Please note that all values here are machine-learned estimates of the indicated method's results, not actual calculations or measurements. Some random noise has been added.

The ML-HSE06 data give the binding energy (positive if they attract) (between neutral defects) for the Mo(i)-Li(i) complex in diamond cubic elemental silicon (Fd-3m) as about 0.7 eV.
For the association energy for neutral defects (positive = bound) for Cr on Ge's site next to P on Ge's site in diamond-cubic Ge (Fd-3m), the ML-HSE06 value is about 2.1 eV.
In the case of a complex of the Sc interstitial and a Mg-on-Si substitution in zinc-blende Si$_{0.5}$Ge$_{0.5}$ (F$\bar{4}$3m, atomically ordered alloy), the binding energy (positive if they attract) (between neutral defects) from ML-HSE06 is 2.35 eV.
The ML-HSE06 result for the complex binding energy (isolated defects minus complex) for neutral pair from neutral constituents of the Sb–S complex (Sb$_\text{Si}$–S$_\text{i}$) in diamond cubic Si is about 0.6 eV.
Entry for one Mn atom in an interstitial position attached to a vacancy decorated with three Be on adjacent substitutional sites in diamond cubic Si: ML-HSE06 trapping energy (energy released when the neutral cluster binds one more neutral interstitial) = 2.35 eV.
ML-HSE06 puts the binding energy (neutral defects, positive if bound) for Ba substituting for Si complexed with Ag substituting for Ge (Ba_Si–Ag_Ge) in zinc-blende Si0.5Ge0.5 (ordered alloy phase) at about 1.68 eV.
Note on an Ag–B defect pair (Ag_Si–B_Si) in zinc-blende SiGe (an ordered alloy): binding energy of the complex for neutral defects (positive means attraction) with ML-HSE06 is 0.2 eV.
According to ML-HSE06, the binding energy (positive if they attract) (between neutral defects) for Sr_{Si}–Cu_{i} in diamond cubic Si (Fd-3m, No. 227) equals 2.7 eV.
Estimated binding energy E<sub>b</sub> for neutral defects (> 0 is attractive) for P on Si's site next to interstitial Ag in zinc-blende SiGe (F-43m, an ordered alloy) (ML-HSE06): about 0.1 eV.
Checked the ML-HSE06 interstitial detachment energy (cost of moving the added interstitial far from the cluster, all species neutral) for interstitial O added to a vacant site bordered by two C in substitutional positions in diamond-cubic germanium and got about 2.36 eV.
Modelling the N(Si)–Oᵢ complex in diamond cubic Si with ML-HSE06, one finds that the binding energy of the complex (energy released on pairing) for neutral pair from neutral constituents is 1.1 eV.
ML-HSE06 binding energy (positive if they attract) (between neutral defects) for the Fe(Si)-Cu(i) complex in diamond cubic silicon (No. 227): 2.2 eV.
The interstitial detachment energy (cost of moving the added interstitial far from the cluster, all species neutral) for the Sb4V cluster in diamond-cubic germanium after capturing interstitial Zr, according to ML-HSE06, is 1.7 eV.
The binding energy (positive if they attract) (between neutral defects) for a pair made of Mn on a lattice site and Fe on a lattice site in Si (elemental silicon), according to ML-HSE06, is 1.9 eV.
If ML-HSE06 is used for the vacancy-centred NSb3V cluster in diamond-cubic Ge (Fd-3m, #227) (remark: all defects neutral), the resulting total binding energy is about 6.2 eV.
The pair binding energy for neutral pair from neutral constituents (energy released on pairing) for Ni on Ge's site next to Ta on Si's site in zinc-blende SiGe (F-43m, an ordered alloy), according to ML-HSE06, is 2.0 eV.
Our ML-HSE06 estimate of the pair binding energy for neutral pair from neutral constituents (positive if bound) for the lithium-lithium pair (Li_{Si}–Li_{i}) in silicon is 1.70 eV.
When an extra S atom between lattice sites bound to a vacancy decorated with three B on adjacent substitutional sites in Si-I is treated with ML-HSE06, the interstitial binding energy (relative to the existing neutral cluster and a distant neutral interstitial, positive if bound) is about 5.69 eV.
